Surrogate-model predictions

Task: estimate the ML-estimated r²SCAN+rVV10 result for the CaSb2O6(10-11)/Cu2HgSiS4(010) interface.
Answer: work of interfacial separation 0.44 J m-2

Task: estimate the ML-estimated r²SCAN+rVV10 result for the Ru(10-11)/YZn(110) interface.
Answer: work of interfacial separation 3.87 J m-2

Task: estimate the ML-estimated r²SCAN+rVV10 result for I4/mmm VNi3(112) on Fm-3m Co(100).
Answer: work of interfacial separation 4.84 J m-2

Task: estimate the ML-estimated r²SCAN+rVV10 result for the InTaO4(010)/K3As(0001) interface.
Answer: work of interfacial separation 0.84 J m-2